Calculated results with some random noise added

Q: What does approximate HSE06 give for Sr on Hf's site next to Ta on Hf's site in ferroelectric orthorhombic HfO2 (remark: the host may rearrange around Sr_Hf–Ta_Hf(+2); the host may rearrange around Sr_Hf(+1))?
A: The pair binding energy at total charge +2 is -0.12 eV.